Every entry in this file is a machine-learned estimate of what the listed functional would return, not a calculated or measured result. Some random noise has been added.

With exchange and correlation described by estimated DFT-r2SCAN, the segregation energy for a single Li interstitial located at the Si(110)/TaNi2Ga (relaxed from COD 1522471) boundary (remark: an idealized interface) is -0.78 eV.
Evaluating the film-substrate work of separation (including relaxation, with the impurity remaining on the surface where it is more stable) for LiTaO3(11-20) coated with TiN(001), with a sheet density of 7.4e14 H atoms per cm² at the boundary (remark: not checked against measurements) with estimated DFT-r2SCAN gives about 0.55 J/m^2.
Estimated r2SCAN+rVV10 | an interface holding C at a dose of 4.1e14 cm^-2 between Ir(001) and Bi2O3(010) (remark: this method failed a lab check: a work of adhesion's change between two substrates) | work of separation (relaxed separated slabs minus the joined interface, per unit area, with the impurity on its preferred side) | 1.2 J/m^2
For Cu(111) deposited over 12.9 atoms of H per square nanometre on Ti-terminated Ti2SC(0001) (remark: not checked against measurements), the estimated DFT-r2SCAN separation energy per unit area (after relaxation, impurity kept on the side that minimizes the energy) is 1.8 J/m^2.
Note on Bi(0001)/CoSi2(110) with 4.2 atoms of N per square nanometre between film and substrate (remark: not checked against measurements): relaxed work of separation (cost per unit area of detaching the film, with the impurity on the more favourable face) with estimated DFT-r2SCAN is 0.3 J/m^2.
Note on a single N atom replacing Ge where Ni3Ge meets Ge(111) (remark: an idealized interface): bulk-to-interface transfer energy (dopant energy at the best interface site minus that in the semiconductor) with estimated DFT-r2SCAN is -1.4 eV.
The predicted binding energy (neutral pair from neutral constituents, > 0 is attractive) for Al on Si's site next to interstitial Mn in zinc-blende SiGe (F-43m, an ordered alloy), using estimated DFT-HSE06, is about 1.1 eV.
Result for the TiAl(101)/TaN-terminated Ta2N(11-21) junction incorporating 12.7 atoms/nm² of F (remark: not checked against measurements), estimated DFT-r2SCAN level, interfacial work of separation (both surfaces relaxed, impurity retained by the one that binds it more strongly): 0.89 J/m^2.
Note that the estimated DFT-r2SCAN energy of segregation (dopant at the optimal interface site minus dopant in the semiconductor) for a single Sn atom replacing Si at the interface of Si(001) with an overlayer of WGe2 (remark: an idealized interface) is -0.37 eV.
Entry for a nearest-neighbor Alᵢ–Zr(Si) pair in Si: estimated DFT-HSE06 binding energy (positive if they attract) (between neutral defects) = 1.4 eV.
Here the relaxed adhesion energy (work per area to split the interface, minimized over which surface keeps the impurity) for a film of Zn(0001) on β-gallia-structured Ga2O3(100) with 10.4 atoms of O per square nanometre at the interface (remark: not checked against measurements) is given by estimated DFT-r2SCAN as about 1.2 J/m^2.
For a single F interstitial bound to a single Be3V defect in Si, we find the estimated DFT-HSE06 interstitial binding energy (relative to the existing neutral cluster and a distant neutral interstitial, positive if bound) to be 3.33 eV.
Estimated DFT-r2SCAN | Ga(010) in contact with Y2O3(110) across an interface containing N at an areal density of 3.8 nm^-2 (remark: not checked against measurements) | work of adhesion (energy per area to part the interface into relaxed surfaces, leaving the impurity where the energy is lower) | 1.4 J/m^2
The binding energy (positive if bound) for neutral pair from neutral constituents for the complex formed by Mo replacing Si and S replacing O ($\mathrm{Mo_{Si}}$–$\mathrm{S_{O}}$) in zircon-type ZrSiO$_{4}$, according to estimated DFT-HSE06, is 1.0 eV.
Note on the Zr-In pair (Zr_Si–In_Si) in zinc-blende GeSi (an ordered alloy): association energy (neutral defects, energy cost of separating the pair) with estimated DFT-HSE06 is about 0.6 eV.
Applied to the S interstitial at the junction of C49-TiSi2 and Ge(001) (remark: an idealized interface), estimated DFT-r2SCAN gives the segregation energy per dopant atom as -2.6 eV.
Next is In substituting for Ge at the interface of Ge(001) with an overlayer of a-HfO2 (remark: an idealized interface; a learned potential made the glass), where estimated DFT-r2SCAN puts the minimum segregation energy (interface minus semiconductor interior, at the most favourable site) at -0.55 eV.
